At the ML-r2SCAN+U and HSE06 level, MgFeSn(PO4)3 [R-3] shows a high-frequency dielectric constant of 3.0. According to ML-HSE06, InLiK2Fr3P3 [Ibam] has an estimated bandgap of 1.4 eV. At the ML-r2SCAN+rVV10 level, non-crystalline (HfO2)0.693(Y2O3)0.229(La2O3)0.052(Al2O3)0.026 (remark: a learned potential made the glass) shows a ΔEf of -3.8 eV/atom. At the ML-r2SCAN+rVV10 with HSE06 band edges level, the AgMg(110)/corundum-structured In2O3(0001) interface shows an n-SBH of -0.6 eV. According to ML-PBEsol, Al2PtNb3N(100) [Fd-3m] has a surface energy γ of 2.8 J m-2. According to ML-r2SCAN+rVV10, C10Br16ClN2S4Sb [P-1] has a hole effective mass of 8 m0. According to ML-PBEsol, Zn8Cu4Ca [I4/mmm] has an intrinsic resistivity at 300 K of 11 μΩ cm. At the ML-r2SCANh level, Ti6Na2O13 [C2/m] shows a static εr of 36. According to ML-r2SCAN+rVV10 with HSE06 band edges, PtTe/monolayer PtSe2 (remark: this method failed a lab check) has an n-SBH of 0.8 eV. At the ML-r2SCAN with HSE06 band edges level, Yb deposited on 6H-SiC(000-1) (remark: this method failed a lab check) shows an n-SBH of 2.0 eV. According to ML-r²SCAN, Li3P(012) [Pmmn] has a surface energy γ of 0.6 J m-2. According to ML-r2SCAN with HSE06's shift, amorphous In46Zn21La18W15 oxide (remark: a learned potential made the glass; this method failed a lab check) has an estimated Tauc-plot optical bandgap of 3.5 eV. According to ML-r2SCAN+rVV10, Zn3TeSe2(001) [I-4m2] has a surface energy γ of 0.6 J m-2. According to ML-r2SCAN+U and HSE06, MnTeO3 [C2/c] has a static εr of 14. According to ML-r²SCAN, InPt2Hf2(110) [P4_2/mnm] has a work function Φ of 4.2 eV. At the ML-r2SCAN+U level, BaMn2Se4O12 [P-1] shows a modulus of rigidity of 23 GPa.